Machine-learning estimates, not calculations

{"formula": "wurtzite GaN", "case": "Li on Ga's site next to Y on Ga's site", "xc": "ML-estimated HSE06", "binding energy (positive if they attract) (between neutral defects) [eV]": 0.35}
{"formula": "wurtzite AlN", "case": "nearest-neighbour pair of Mo at a site normally held by Al and Ca at a site normally held by Al", "xc": "ML-HSE06", "complex binding energy, Ca_Al(-1) + Mo_Al(+3) → Ca_Al–Mo_Al(+2) [eV]": 1.64}
{"formula": "diamond", "case": "nearest-neighbour pair of one Mn atom in an interstitial position and one Si atom in place of a host C atom", "xc": "ML-predicted HSE06", "pair binding energy at total charge -1 [eV]": 0.88}
{"formula": "tetragonal SrTiO3", "case": "interstitial N adjacent to Ag occupying one Ti site", "xc": "ML-HSE06", "remark": "shallow levels aren't counted", "ε(+1/0) − E_V [eV]": 1.22}
{"formula": "HfSiO4", "sg": "I41/amd", "case": "interstitial Ni atom [+1], zircon-type", "xc": "estimated r2SCAN", "rate-limiting migration barrier [eV]": 0.45}
{"formula": "4H-SiC", "case": "Ge_Si-Cu_i pair", "xc": "ML-HSE06", "binding energy (positive if they attract) (Ge_Si(0) + Cu_i(+1) → Ge_Si–Cu_i(+1)) [eV]": 0.09}
{"formula": "fluorite CaF2", "case": "Si_Ca-Be_i pair", "xc": "estimated HSE06", "remark": "shallow levels aren't counted", "thermodynamic charge transition level (0/-1) from the valence band [eV]": 8.34}
{"formula": "alpha-quartz SiO2", "sg": "P3221", "case": "Fe atom occupying a Si site beside C in place of one O atom", "xc": "surrogate HSE06", "remark": "shallow levels aren't counted", "location of ε(+2/+1) above the valence band edge [eV]": 1.12}